Estimated by a model fitted to DFT

ML-r²SCAN+rVV10 predicts that Ti3AlC (100)/Mo2N (100) has a work of interfacial separation of 5.25 J/m^2.